## Be5Te7W6SeS9 in I-4m2, #119, point defect V_Se
ML-DD-RSH-CAM results
remark: further charges may be stable
(1+/0) charge transition level above the VBM: 0.45 eV

## barium thiocyanate in C2/c, #15, point defect Cu_i
ML-HSE06 results
remark: further charges may be stable
(1+/0) charge transition level above the VBM: 3.24 eV

## CdHgTeSe in R3m, #160, point defect H_i
ML-r2SCAN+rVV10 with HSE06 band edges results
remark: further charges may be stable
(1+/0) charge transition level above the VBM: 0.36 eV

## AgLi3O2 in Ibam, #72, point defect V_O
ML-HSE06 results
remark: further charges may be stable
(1+/0) charge transition level above the VBM: 0.89 eV

## germanium carbide in F-43m, #216, point defect Mo_Ge
ML-HSE06 results
remark: further charges may be stable
(1+/0) charge transition level above the VBM: 1.13 eV

## BaCa2C2O6F2 in Cmcm, #63, point defect V_O
ML-DD-RSH-CAM results
remark: further charges may be stable
(1+/0) charge transition level above the VBM: 4.77 eV

## MoWBa2O8 in C2/m, #12, point defect V_Mo
ML-DD-RSH-CAM results
remark: further charges may be stable
(1+/0) charge transition level above the VBM: 3.25 eV

## lisiguangite (PtCuBiS3), point defect Mg_Cu
ML-r2SCAN with HSE06 band edges results
remark: further charges may be stable
(1+/0) charge transition level above the VBM: 1.28 eV

## TiY2O5 in Pnma, #62, point defect Al_Ti
ML-HSE06 results
remark: further charges may be stable
(1+/0) charge transition level above the VBM: 0.80 eV

## C7H15NO4 in P-1, #2, point defect N_i
ML-HSE06 results
remark: further charges may be stable
(1+/0) charge transition level above the VBM: 1.56 eV

## AlInBaF6 in P3m1, #156, point defect In_Al
ML-r2SCAN with HSE06 band edges results
remark: further charges may be stable
(1+/0) charge transition level above the VBM: 1.31 eV

## LiBr·H2O in Cmcm, #63, point defect Br_i
ML-r2SCAN with HSE06 band edges results
remark: further charges may be stable
(1+/0) charge transition level above the VBM: 2.11 eV

## AgK2Sb in Cmcm, #63, point defect Sr_K
ML-r2SCAN+rVV10 with HSE06 band edges results
remark: further charges may be stable
(1+/0) charge transition level above the VBM: 1.64 eV

## ordered Mg0.5Cd0.5O in Cm, #8, point defect F_O
ML-r2SCAN with HSE06 band edges results
remark: further charges may be stable
(1+/0) charge transition level above the VBM: 2.35 eV

## AlSr3As3 in Cmce, #64, point defect Co_Al
ML-r2SCAN+rVV10 with HSE06 band edges results
remark: further charges may be stable
(1+/0) charge transition level above the VBM: 0.24 eV

## ScMg2PN4 in Pmn21, #31, point defect Sc_N
ML-DD-RSH-CAM results
remark: further charges may be stable
(1+/0) charge transition level above the VBM: 3.46 eV

## SrY2O4 in Pnma, Zr on Y's site
ML-DD-RSH-CAM results
remark: further charges may be stable
(1+/0) charge transition level above the VBM: 6.15 eV

## CaClF in P4/nmm, S on F's site
ML-r2SCAN with HSE06 band edges results
remark: further charges may be stable
(1+/0) charge transition level above the VBM: 2.58 eV

## CdHgSeS in R3m, #160, point defect H_i
ML-HSE06 results
remark: further charges may be stable
(1+/0) charge transition level above the VBM: 0.70 eV

## Ba2Si5N8 in Pmn21, #31, point defect Tb_Ba
ML-HSE06 results
remark: further charges may be stable; 4f levels left out
(1+/0) charge transition level above the VBM: 3.55 eV

## magnesium oxide, point defect Tm_Mg
ML-HSE06 results
remark: further charges may be stable; 4f levels left out
(1+/0) charge transition level above the VBM: 6.58 eV

## germanium disulfide in P21/c, #14, point defect Sb_Ge
ML-r2SCAN+rVV10 with HSE06 band edges results
remark: further charges may be stable
(1+/0) charge transition level above the VBM: 1.70 eV

## Y2SrSe4 in Pnma, #62, point defect Y_Sr
ML-r2SCAN with HSE06 band edges results
remark: further charges may be stable
(1+/0) charge transition level above the VBM: 2.13 eV

## hafnium oxide in P3221, #154, point defect S_O
ML-r2SCAN results
remark: further charges may be stable
(1+/0) charge transition level above the VBM: 1.50 eV

## platinum disulfide in P-3m1, #164, point defect Cl_S
ML-DD-RSH-CAM results
remark: further charges may be stable
(1+/0) charge transition level above the VBM: 0.73 eV

## BeSiAs2 in I-42d, As vacancy
ML-HSE06 results
remark: further charges may be stable
(1+/0) charge transition level above the VBM: 0.67 eV

## ordered Sr0.5Ca0.5Ge2 in F-43m, #216, point defect Ge_i
ML-r2SCAN with HSE06 band edges results
remark: further charges may be stable
(1+/0) charge transition level above the VBM: 0.23 eV

## Ta6Ba3Si4O26 in P-62m, #189, point defect V_O
ML-DD-RSH-CAM results
remark: further charges may be stable
(1+/0) charge transition level above the VBM: 5.72 eV

## Cu8GeSe6 in Pna21, #33, point defect Se_Ge
ML-HSE06 results
remark: further charges may be stable
(1+/0) charge transition level above the VBM: 0.26 eV

## SnScF7 in Imma, #74, point defect F_i
ML-r2SCAN with HSE06 band edges results
remark: further charges may be stable
(1+/0) charge transition level above the VBM: 1.32 eV

## AgZn2InS4 in I-42m, Al on Zn's site
ML-r2SCAN with HSE06 band edges results
remark: further charges may be stable
(1+/0) charge transition level above the VBM: 2.16 eV

## Hf3PtO8 in P-1, O vacancy
ML-HSE06 results
remark: further charges may be stable
(1+/0) charge transition level above the VBM: 1.40 eV